A fitted model's guesses for known or invented materials

With ML-r2SCAN, we obtain for Ga$_2$Ag$_6$Ca (C2/m) an ε$_2$^inter(0.75 eV) of 59.
Calculations on Ir$_5$TaTi$_4$ (Pmma) with ML-r2SCAN yield an ε$_2$^inter(0.75 eV) of 39.6.
Calculations on GdSbSi$_2$ (Cmcm) with ML-r2SCAN yield an ε$_2$^inter(0.75 eV) of 37.5.
Calculations on GaZn$_5$Sc$_6$ (Cmmm) with ML-r2SCAN yield an ε$_2$^inter(0.75 eV) of 5.11.
With ML-r2SCAN, we obtain for Rh2H3 (R-3c) an ε$_2$^inter(0.75 eV) of 31.9.
With ML-r2SCAN+rVV10, we obtain for HfSi$_2$Bi$_2$ (P$\bar{4}$m2) an ε$_2$^inter(0.75 eV) of 27.8.
With ML-r2SCAN, we obtain for CuMg$_2$Ge (P2$_1$/m) an ε$_2$^inter(0.75 eV) of 32.9.
With ML-r2SCAN, we obtain for Al$_2$NiTa$_3$C (Fd$\bar{3}$m) an ε$_2$^inter(0.75 eV) of 49.1.